Within ML-r2SCAN+rVV10 with HSE06 band edges, Pt(111) on LiTaO3(10−10) (lithium niobate structure) is found to have an electron barrier of 2.3 eV. Within ML-r2SCAN+rVV10 with HSE06 band edges, Ni(111) on La-ended La2SiO5(010) (X1 oxyorthosilicate structure) is found to have an electron barrier of 2.5 eV. Ni(111) on YAlO3(001) (orthorhombic perovskite structure) was studied in ML-r2SCAN+rVV10 with HSE06 band edges, where its electron barrier equals 3.5 eV. Within ML-r2SCAN+rVV10 with HSE06 band edges, the interface between Ir(001) and MgF2(101) (rutile type) is found to have an electron barrier of 4.0 eV. Within ML-r2SCAN+rVV10 with HSE06 band edges, the interface between CuZn(110) and In2O3(11−20) (corundum structure) is found to have an electron barrier of -0.4 eV. Within ML-r2SCAN+rVV10 with HSE06 band edges, the interface between Cd(0001) and Al2O3(11−20) (corundum structure) is found to have an electron barrier of 2.6 eV. Within ML-r2SCAN+rVV10 with HSE06 band edges, Al3Sc(111) on Ta3N5(110) (pseudobrookite structure) is found to have an electron barrier of 0.2 eV. Within ML-r2SCAN+rVV10 with HSE06 band edges, the interface between CuZn(110) and ZnO(11−20) (wurtzite type) is found to have an electron barrier of 0.3 eV. the interface between Na(110) and Sc2Si2O7(110) (thortveitite type) was studied in ML-r2SCAN+rVV10 with HSE06 band edges, where its electron barrier equals 0.9 eV. Within ML-r2SCAN+rVV10 with HSE06 band edges, TiN(001) on KTaO3(110) (cubic perovskite structure) is found to have an electron barrier of -0.7 eV. the interface between Co(0001) and CaCO3(10−14) (calcite type) was studied in ML-r2SCAN+rVV10 with HSE06 band edges, where its electron barrier equals 3.6 eV. Within ML-r2SCAN+rVV10 with HSE06 band edges, the interface between Sn(100) and Ga2O3(0001) (corundum structure) is found to have an electron barrier of 1.4 eV.